Estimates, from a fitted model

For each compound: ML-estimated Young's modulus E [GPa]; ML-estimated total thermal conductivity [W/(cm K)]; ML-estimated Debye temperature [K]; ML-estimated bulk modulus [GPa]; ML-estimated average volume per atom [Å³]
MgNi3Sn0.9B0.1 | 153, 0.161, 320, 137, 13.70
GdNi3.76B1.24 | 195, 0.203, 390, 159, 12.36
Al0.64Na0.36Ni | 142, 0.449, 430, 104, 14.40
NbMnV | 185, 0.193, 400, 207, 14.54
Zr0.97Sn2P0.03 | 143, 0.223, 300, 95, 22.6
SrZnSn | 72, 0.0254, 260, 42.4, 27.8
GdPt13 | 182, 0.279, 230, 244, 16.31
tetragonal ErGa2Fe2 (I4/mmm) | 127, 0.104, 310, 101, 16.19
Mn6Sn7Co16 | 184, 0.312, 360, 160, 13.63
Eu2Yb2Lu2Si6O21 (C2/m) | 175, 0.0434, 450, 145, 12.87
In4Ni3 | 135, 0.56, 290, 107, 17.10
Ca2InAsO6 | 185, 0.0337, 530, 152, 12.05
Mg3V2S8 | 63, 0.0174, 340, 48.1, 20.5
Ti0.69Mo0.31C | 493, 0.256, 870, 270, 10.25
ZnSi2Ni2S (F-43m) | 154, 0.181, 410, 122, 13.98
LiPd3 | 119, 0.54, 280, 142, 14.13